Surrogate-model predictions

surrogate HSE06 run on wurtzite ZnO in P6_3mc, B dopant on a Zn site paired with a Si dopant on a Zn site finished: binding energy (positive if they attract) (between neutral defects) = -0.72 eV
ML-estimated HSE06 run on 2H-WS2, C dopant on a S site paired with a Sr dopant on a W site finished: binding energy (positive if they attract) (Fermi level at the conduction band's bottom) = -0.41 eV
estimated HSE06 run on zinc-blende CdTe, Cl dopant on a Te site paired with a Li dopant on a Cd site finished: binding energy (positive if they attract) (Fermi level at mid-gap) = 0.66 eV
ML-HSE06 run on bixbyite In2O3 in Ia-3, S on O's site next to Zn on In's site (remark: shallow levels aren't counted) finished: transition level above valence band (+3/+1) = 1.42 eV
ML-predicted HSE06 run on rock-salt MgO in Fm-3m, Ag diffusing interstitially, charge state +2 finished: migration barrier = 0.96 eV
ML-predicted HSE06 run on beta-Ga2O3 in C2/m, Al on Ga's site next to N on O's site finished: binding energy (positive if they attract) (between neutral defects) = -0.21 eV
estimated HSE06 run on wurtzite BeO, Fe dopant on a Be site paired with an I dopant on an O site (remark: shallow levels aren't counted) finished: transition level above valence band (+1/0) = 6.39 eV
surrogate HSE06 run on h-BN in P63/mmc, Ag on B's site next to S on N's site finished: binding energy (positive if they attract) (Ag_B(-1) + S_N(+1) → Ag_B–S_N(0)) = 2.49 eV
ML-HSE06 run on 2H-WSe2 in P6_3/mmc, F in an interstitial position paired with vanadium in an interstitial position (remark: shallow levels aren't counted) finished: transition level above valence band (+1/0) = 1.17 eV
ML-HSE06 run on HfO2 in Pca21, Ag on Hf's site next to Si on Hf's site finished: binding energy (positive if they attract) (Ag_Hf(-2) + Si_Hf(0) → Ag_Hf–Si_Hf(-2)) = 0.89 eV
ML-HSE06 run on diamond (C), substitutional Mg dopant paired with Fe in an interstitial position finished: binding energy (positive if they attract) (Mg_C(+1) + Fe_i(+1) → Mg_C–Fe_i(+2)) = 3.16 eV
surrogate HSE06 run on beta-Si3N4 in P6_3/m, Li dopant on a Si site paired with an O dopant on a N site (remark: shallow levels aren't counted) finished: transition level above valence band (+1/0) = 0.31 eV
ML-HSE06 run on alpha-quartz GeO2 in P3_121, Ca dopant on a Ge site paired with Li in an interstitial position finished: binding energy (positive if they attract) (Ca_Ge(-2) + Li_i(+1) → Ca_Ge–Li_i(-1)) = 2.13 eV
ML-predicted r2SCAN run on bixbyite Y2O3 in Ia-3, Pd diffusing interstitially, charge state +1 finished: migration barrier = 0.84 eV
ML-predicted r2SCAN run on bcc Nb in Im-3m, Nb-vacancy-assisted migration of Nb-site Cl finished: migration barrier = 1.13 eV
estimated HSE06 run on diamond-cubic Ge in Fd-3m, substitutional Fe dopant paired with F in an interstitial position finished: binding energy (positive if they attract) (Fe_Ge(0) + F_i(-1) → Fe_Ge–F_i(-1)) = 0.32 eV
surrogate HSE06 run on diamond cubic Si in Fd-3m, vacancy of Si next to interstitial Na finished: binding energy (positive if they attract) (between neutral defects) = 1.45 eV
estimated HSE06 run on monoclinic InGaZnO4 in P2/m, La dopant on a Zn site paired with a Ga monovacancy, ordered alloy (remark: shallow levels aren't counted) finished: transition level above valence band (-1/-2) = 1.44 eV
ML-HSE06 run on zinc-blende GaAs in F-43m, Ge on Ga's site next to interstitial Li (remark: shallow levels aren't counted) finished: transition level below conduction band (+2/0) = 0.14 eV
ML-HSE06 run on hexagonal La2O3 in P-3m1, Mg dopant on a La site paired with a La monovacancy finished: binding energy (positive if they attract) (Mg_La(-1) + v_La(-1) → Mg_La–v_La(-2)) = 0.44 eV
ML-HSE06 run on zircon-type HfSiO4, Cl dopant on an O site paired with a Mo dopant on a Si site (remark: shallow levels aren't counted) finished: transition level above valence band (+2/+1) = 3.16 eV
surrogate HSE06 run on wurtzite AlN in P6_3mc, Ca dopant on an Al site paired with C in an interstitial position (remark: shallow levels aren't counted) finished: transition level below conduction band (-2/-3) = 1.13 eV
ML-estimated r2SCAN run on ordered ferroelectric Hf0.5Zr0.5O2 in Pc, As diffusing interstitially, charge state +1 finished: migration barrier = 1.13 eV
ML-estimated HSE06 run on hexagonal GaN, Se dopant on a N site paired with a Ga monovacancy (remark: shallow levels aren't counted) finished: transition level below conduction band (+1/0) = 2.22 eV